# Learned estimates of DFT results for materials that may not exist

Mg$_{2}$Ag$_{3}$ (space group P3)
functional: ML-r2SCAN+rVV10
estimated energy band gap: 0.00 eV